{"compound": "Zr3Fe2P2S8", "space_group": "R3m", "method": "ML-r²SCAN+rVV10", "mean linear thermal expansion at 300 K [ppm/K]": 9.4}